Estimates for ideal, clean interfaces

Task: estimate the ML-estimated r²SCAN+rVV10 result for ZrPtGe (100) (Pnma)/Pt₃Ge₂ (001) (Pnma).
Answer: W_sep 3.38 J/m^2

Task: estimate the ML-estimated r²SCAN+rVV10 result for RuO₂ (100) (P4₂/mnm)/LaNi₂ (111) (Fd-3m).
Answer: W_sep 3.65 J/m^2

Task: estimate the ML-estimated r²SCAN+rVV10 result for Ti₂GaN (0001) (P6₃/mmc)/W (111) (Pm-3n).
Answer: W_sep 5 J/m^2

Task: estimate the ML-estimated r²SCAN+rVV10 result for Fd-3m LiZn(111) on Imm2 Cu2SnTe3(010).
Answer: W_sep 1.09 J/m^2

Q: What does ML-estimated r²SCAN+rVV10 give for CaZn₂P₂ (0001) (P-3m1)/Ba₃Nb₂O₈ (0001) (R-3m)?
A: The W_sep is 0.46 J/m^2.

Q: What does ML-estimated r²SCAN+rVV10 give for OsP₂ (001) (Pnnm)/Cu₂O (111) (Pn-3m)?
A: The W_sep is 2.17 J/m^2.

Q: What does ML-estimated r²SCAN+rVV10 give for AgLaOS (001) (P4/nmm)/CuAlO₂ (10-10) (P6₃/mmc)?
A: The W_sep is 0.73 J/m^2.

Task: estimate the ML-estimated r²SCAN+rVV10 result for YPO₄ (110) (I4₁/amd)/Ba₅Ta₄O₁₅ (0001) (P-3m1).
Answer: W_sep 0.78 J/m^2

Q: What does ML-estimated r²SCAN+rVV10 give for Cr (100) (Im-3m)/NdMg₂ (110) (Fd-3m)?
A: The W_sep is 2.39 J/m^2.

Task: estimate the ML-estimated r²SCAN+rVV10 result for Pt₂B (0001) (P6₃/mmc)/Ni (110) (Fm-3m).
Answer: W_sep 3.99 J/m^2

Task: estimate the ML-estimated r²SCAN+rVV10 result for V₂AlC (0001) (P6₃/mmc)/Ti (10-11) (P6₃/mmc).
Answer: W_sep 4.87 J/m^2

Task: estimate the ML-estimated r²SCAN+rVV10 result for Cu (110) (Fm-3m)/CaSnO₃ (010) (Pnma) (remark: this method failed a lab check: work of separation).
Answer: W_sep 1.69 J/m^2

Task: estimate the ML-estimated r²SCAN+rVV10 result for ScGe (001) (Cmcm)/Ba₂TiSi₂O₈ (110) (P4bm) (remark: this method failed a lab check: work of separation).
Answer: W_sep 1.58 J/m^2

Q: What does ML-estimated r²SCAN+rVV10 give for Pmmn Ag3Sn(100) on Immm K2PtS2(011) (remark: this method failed a lab check: work of separation)?
A: The W_sep is 0.54 J/m^2.

Task: estimate the ML-estimated r²SCAN+rVV10 result for AcOBr (001) (P4/nmm)/NaF (100) (Fm-3m).
Answer: W_sep 0.19 J/m^2

Q: What does ML-estimated r²SCAN+rVV10 give for K (110) (Im-3m)/Ca₂Al₂O₅ (010) (Ima2) (remark: this method failed a lab check: work of separation)?
A: The W_sep is 0.65 J/m^2.

Task: estimate the ML-estimated r²SCAN+rVV10 result for InSe (0001) (P-6m2)/RuSi (100) (P2₁3).
Answer: W_sep 0.8 J/m^2

Task: estimate the ML-estimated r²SCAN+rVV10 result for IrO₂ (100) (P4₂/mnm)/Au (100) (Fm-3m).
Answer: W_sep 1.4 J/m^2

Task: estimate the ML-estimated r²SCAN+rVV10 result for Zn₂V₂O₇ (110) (C2/m)/LiCl (100) (Fm-3m).
Answer: W_sep 0.3 J/m^2

Task: estimate the ML-estimated r²SCAN+rVV10 result for In (101) (I4/mmm)/RbLuO₂ (10-14) (R-3m) (remark: this method failed a lab check: work of separation).
Answer: W_sep 0.61 J/m^2

Task: estimate the ML-estimated r²SCAN+rVV10 result for a La (001)/WO₂ (100) stack (remark: this method has passed no lab check, and failed one on pairs that react).
Answer: W_sep 2.48 J/m^2

Task: estimate the ML-estimated r²SCAN+rVV10 result for WO₃ (001) (P4/nmm)/BiOBr (001) (P4/nmm).
Answer: W_sep 0.26 J/m^2

Q: What does ML-estimated r²SCAN+rVV10 give for Ni₃Si (110) (Pm-3m)/BeTe (110) (F-43m) (remark: this method failed a lab check: work of separation)?
A: The W_sep is 2.07 J/m^2.

Task: estimate the ML-estimated r²SCAN+rVV10 result for Ti₃O (0001) (P-31c)/NiAs (10-10) (P6₃/mmc).
Answer: W_sep 3.8 J/m^2